Estimates from a network trained on simulations for materials that may not exist (not first-principles results).

| Crystal | Space group | Theory | Remark | Highest zone-center phonon frequency [cm⁻¹] |
|---|---|---|---|---|
| LaCo7Sb7O30 | Ibam | ML-r2SCAN+U | without LO-TO splitting | 802 |
| AlNbO4 | P21/c | ML-r2SCAN | without LO-TO splitting | 871 |